Machine-learning estimates, not calculations

surrogate HSE06 gives the As_i defect and the Fe interstitial on neighbouring sites in cubic BAs (F-43m) (remark: shallow levels aren't counted) a 0/-1 level, VBM-referenced of 1.49 eV. ML-HSE06 gives a nearest-neighbor pair of Nb on the Hf site and substitutional N on the O sublattice in ferroelectric orthorhombic HfO2 a reaction energy gain for N_O(-1) + Nb_Hf(+1) → N_O–Nb_Hf(0) of 0.73 eV. ML-HSE06 predicts that the nearest-neighbour pair of the B-on-Zr substitution and an extra O atom between lattice sites in Hf0.5Zr0.5O2 in hafnia's polar orthorhombic form, with Hf and Zr in alternate (001) planes (remark: shallow levels aren't counted) has a transition level above valence band (-1/-3) of 2.48 eV. estimated HSE06 predicts that a Sc atom occupying a Zr site beside a Mn_Zr substitution in monoclinic ZrO2 (remark: shallow levels aren't counted) has a thermodynamic +1/0 level above the valence band of 0.76 eV. estimated DFT-r2SCAN predicts that interstitial vanadium diffusion in 3C-SiC (3+ charge state) has a migration barrier of 2.97 eV. ML-HSE06 gives a complex of Br at a site normally held by As and a single Zn atom replacing Ga at nearest-neighbour separation in zinc-blende GaAs a binding energy with pair and constituents neutral of 1.71 eV. ML-HSE06 gives the In_Zn-Zn_i complex in wurtzite ZnO (remark: shallow levels aren't counted) a depth of the +3/+1 level below the CBM of 0.31 eV. surrogate HSE06 predicts that a nearest-neighbor pair of interstitial F and a Si atom occupying a C site in diamond (C) has a binding energy for Si_C(0) + F_i(-1) + h⁺ → Si_C–F_i(0) of 0.55 eV. ML-predicted HSE06 predicts that W on Al's site next to a vacancy of O in θ-Al2O3 (remark: shallow levels aren't counted) has a ε(+1/0) above the valence band maximum of 4.3 eV. estimated HSE06 gives a nearest-neighbor pair of a nitrogen atom at an interstitial site and carbon at a sulfur site in 2H-MoS2 (P63/mmc) a complex binding energy, C_S(-1) + N_i(0) → C_S–N_i(-1) of 2.18 eV. estimated HSE06 gives diffusing S interstitials in charge state 0 in SnO (P4/nmm) (tetragonal) a migration energy of 0.91 eV. surrogate HSE06 gives the 1NN complex of Ge on the In sublattice with N at a site normally held by P in zinc-blende InP (remark: shallow levels aren't counted) a transition level above valence band (+1/0) of 1.3 eV. estimated HSE06 predicts that the C_O-Zn_Sn pair in cassiterite (SnO2) (remark: shallow levels aren't counted) has a +5/+4 level relative to the VBM of 0.54 eV. estimated HSE06 gives the F-on-Si substitution as a nearest neighbour of one Be atom in an interstitial position in SiGe, ordered as zinc blende (the real alloy is random) a binding energy at E_F = the valence band's top of 0.5 eV. surrogate HSE06 predicts that Te interstitial carrying total charge +2 in bixbyite Y2O3 has a migration barrier of 1.57 eV. ML-HSE06 gives a single Sn atom replacing B paired with a single Ni atom replacing B at nearest-neighbour distance in c-BN a binding energy (positive if they attract) (Fermi level at the valence band's top) of -0.35 eV. estimated HSE06 gives P_O bound to a nearest-neighbour O vacancy in charge state +1 in In2O3 (Ia-3) (bixbyite) a kinetic barrier to long-range diffusion of 2.26 eV. estimated r2SCAN gives the I_O-V_O pair in the +1 charge state in α-quartz SiO2 a diffusion barrier of 4.78 eV. ML-estimated HSE06 gives a complex of a P_O substitution and a N atom at an interstitial site in rutile TiO2 (P42/mnm) (remark: shallow levels aren't counted) a E(+8/+6) − E_VBM of 1.12 eV. ML-predicted HSE06 gives Mo on the W sublattice paired with the C interstitial at nearest-neighbour distance in bulk 2H-WS2 a Fermi-level-dependent binding energy at the conduction band's bottom of 0.29 eV. ML-r2SCAN gives the Ta_Al–V_Al complex carrying total charge -1 in AlN (P63mc) (wurtzite) a diffusion barrier of 2.93 eV. surrogate HSE06 gives a complex of fluorine replacing a nitrogen atom and interstitial beryllium in wurtzite GaN a binding energy in the neutral charge state of 1.22 eV. ML-HSE06 predicts that a nearest-neighbor pair of an extra, interstitial carbon atom and substitutional palladium on the silicon sublattice in silicon has a pair binding energy (Pd_Si(-1) + C_i(0) → Pd_Si–C_i(-1)) of 1.71 eV. ML-estimated r2SCAN predicts that diffusing Co interstitials [+2] in La2O3 (hexagonal) has a kinetic barrier to long-range diffusion of 0.97 eV.